## GaPtSc (space group Pnma, No. 62), Ga/Pt site exchange, charge: 0
ML-r2SCAN results
energy to exchange two nearby atoms: 1.19 eV